MgAu deposited on O-terminated diamond(001) by ML-r2SCAN with HSE06 band edges (remark: this method failed a lab check) -> electron barrier 3.95 eV
As8GaIn7 (No. 216), antisite arsenic on the indium sublattice by ML-r2SCAN+rVV10 with HSE06 band edges (remark: further charges may be stable) -> transition level above valence band (+1/0) 0.42 eV
a-SiO2/a-HfO2 (oxide layer: 75% Sm + 25% Nd) by ML-DFT (r2SCAN) (remark: a learned potential made the glass; this method failed a lab check; the HfO2 is largely crystalline) -> threshold shift -0.520 V
melt-quenched amorphous Co-H-N-B (22 at.% H, 17 at.% N and 5 at.% B, balance Co, 1.902 g/cc) by ML-r2SCAN+rVV10 (remark: a learned potential made the glass) -> formation energy 0.21 eV/atom
a-Fe-Si-Ni (10 at.% Si and 6 at.% Ni, balance Fe) by ML-DFT (r2SCAN) (remark: a learned potential made the glass) -> formation energy 0.02 eV/atom
AgCu6Pt5 (No. 65) by ML-DFT (r2SCAN) -> plasma frequency 5.95 eV
Ba2InSbTe5 (Pnma), (112) surface by ML-DFT (r2SCAN) -> ionization potential 4.87 eV
AgAl4Au3Ba2 (No. 115) by ML-r2SCAN, quasi-harmonic to first order -> mean linear thermal expansion at 300 K by r2SCAN 15.5 10⁻⁶/K
CeGa4Mg2Zn4 (No. 156), (01-11)-oriented surface by ML-DFT (r2SCAN) -> surface energy 0.89 J/m²
interface of AlAsP (P content 50%) with AlAsP (P content 18.75%), strained to GaAs (001) by ML-HSE06 with spin–orbit coupling (remark: this method failed a lab check) -> electron barrier from the first layer into the second 0.15 eV
Ga3PdRu2Sc3 (No. 189) by ML-DFT (r2SCAN) -> shear modulus 35.7 GPa
Sc3FeC4 deposited on Ga2AsSb(001) by ML-r2SCAN with HSE06 band edges (remark: this method failed a lab check) -> electron barrier -0.06 eV